Properties predicted by machine learning.

With ML-r²SCAN, we obtain for Sr2AlRhO6 [P63mc] a predicted band gap of 0.00 eV. With ML-r2SCAN+rVV10 with HSE06 band edges, we obtain for 1L-WSi₂N₄ contacted by NbN(100) (remark: this method failed a lab check) an electron barrier of 0.07 eV. With ML-HSE, we obtain for an arsenic-on-selenium substitution in ε-GaSe (remark: further charges may be stable) a transition level above valence band (+1/0) of 0.01 eV. Calculations on TcTe₃Br [C2/c] (temperature: 300) with ML-r2SCAN+rVV10 yield a mean lattice thermal conductivity with one isotope of each element at 300 K by the Boltzmann equation in r2SCAN of 1.62 W/(m K).